Surrogate-model predictions

diamond cubic Si [Fd-3m], interstitial Na next to interstitial Na by ML-predicted HSE06 -> binding energy E_b for (Na_i–Na_i)[0] from Na_i[+] + Na_i[+] + 2 e⁻ (isolated defects minus complex) -0.03 eV
HfZrO4 [Pc], Ag on Hf's site next to Si on Hf's site, an ordered alloy by estimated HSE06 -> binding energy E_b for (Ag_Hf–Si_Hf)[+] from Ag_Hf[0] + Si_Hf[+] (isolated defects minus complex) 0.81 eV
4H-SiC [P63mc], Cl on C's site next to interstitial Be by ML-estimated HSE06 -> binding energy E_b for (Cl_C–Be_i)[5+] from Cl_C[3+] + Be_i[2+] (isolated defects minus complex) -2.45 eV
bixbyite indium(III) oxide [Ia-3], Mn_i-V_In complex by ML-HSE06 -> binding energy E_b for (V_In–Mn_i)[2+] from V_In[0] + Mn_i[2+] (isolated defects minus complex) 3.64 eV
cuprite (copper(I) oxide), Fe_i-Si_Cu complex by ML-estimated HSE06 -> binding energy E_b for (Si_Cu–Fe_i)[0] from Si_Cu[0] + Fe_i[0] (isolated defects minus complex) 1 eV
diamond (carbon), H_i-P_C complex by ML-HSE06 -> binding energy E_b for (P_C–H_i)[+] from P_C[+] + H_i[0] (isolated defects minus complex) -0.22 eV
α-aluminum oxide, Zr_Al-Nb_Al complex by ML-predicted HSE06 -> binding energy E_b for (Nb_Al–Zr_Al)[−] from Nb_Al[−] + Zr_Al[0] (isolated defects minus complex) 1.69 eV
HfSiO4 [I41/amd], C on Si's site next to O on Si's site by surrogate HSE06 -> binding energy E_b for Fermi level in the middle of the gap (isolated defects minus complex) 0.61 eV
diamond-cubic Ge [Fd-3m], P on Ge's site next to Zn on Ge's site by ML-HSE06 -> binding energy E_b for (P_Ge–Zn_Ge)[−] from P_Ge[+] + Zn_Ge[2−] (isolated defects minus complex) 0.9 eV
InGaZnO4 [P2/m], Na on Zn's site next to interstitial F, an ordered alloy by ML-estimated HSE06 -> binding energy E_b for (Na_Zn–F_i)[+] from Na_Zn[0] + F_i[+] (isolated defects minus complex) 1.1 eV
polar orthorhombic hafnia [Pca2_1], Ni_i-Ni_i complex by surrogate HSE06 -> binding energy E_b for (Ni_i–Ni_i)[4−] from Ni_i[2−] + Ni_i[2−] (isolated defects minus complex) 0.35 eV
alpha-stannous oxide, V_Sn-Ti_Sn complex by surrogate HSE06 -> binding energy E_b for Fermi level at the conduction band minimum (isolated defects minus complex) 0.05 eV
2H-tungsten diselenide, Cu_i-Nb_W complex by estimated HSE06 -> binding energy E_b for neutral pair from neutral constituents (isolated defects minus complex) 1.78 eV
β-silicon nitride, Si_N-Nb_Si complex by ML-HSE06 -> binding energy E_b for neutral pair from neutral constituents (isolated defects minus complex) 2.15 eV
w-aluminum nitride, In_Al-Hf_Al complex by ML-HSE06 -> binding energy E_b for Fermi level at the conduction band minimum (isolated defects minus complex) 0.45 eV
zinc-blende ZnS [F-43m], Sb on Zn's site next to interstitial N by surrogate HSE06 -> binding energy E_b for (Sb_Zn–N_i)[+] from Sb_Zn[+] + N_i[0] (isolated defects minus complex) 0.36 eV
alpha-quartz silicon dioxide [P3_221], Na_i-F_O complex by ML-estimated HSE06 -> binding energy E_b for (F_O–Na_i)[2−] from F_O[−] + Na_i[−] (isolated defects minus complex) 0.1 eV
zinc-blende gallium(III) arsenide [F-43m], Li_i-Si_Ga complex by ML-predicted HSE06 -> binding energy E_b for Fermi level at the conduction band minimum (isolated defects minus complex) -0.13 eV
CuAu-type GaInAs2, Mn_Ga-Lu_Ga complex, alloy with ordered site occupancy by ML-estimated HSE06 -> binding energy E_b for Fermi level at the conduction band minimum (isolated defects minus complex) 0.04 eV
2H-molybdenum disulphide [P6_3/mmc], V_Mo-Sn_Mo complex by ML-HSE06 -> binding energy E_b for Fermi level at the valence band maximum (isolated defects minus complex) 0.99 eV
wurtzite GaN [P63mc], O on N's site next to Ta on Ga's site by ML-predicted HSE06 -> binding energy E_b for Fermi level at the conduction band minimum (isolated defects minus complex) 0.28 eV
monoclinic zirconium dioxide [P2_1/c], W_Zr-Sb_Zr complex by ML-HSE06 -> binding energy E_b for (Sb_Zr–W_Zr)[−] from Sb_Zr[−] + W_Zr[0] (isolated defects minus complex) 0.11 eV
beta-gallium(III) oxide, Se_O-Li_Ga complex by estimated HSE06 -> binding energy E_b for (Li_Ga–Se_O)[2−] from Li_Ga[2−] + Se_O[0] (isolated defects minus complex) 0.39 eV
cubic BN (boron nitride) [F-43m], V_B-Y_B complex by surrogate HSE06 -> binding energy E_b for neutral pair from neutral constituents (isolated defects minus complex) 2.24 eV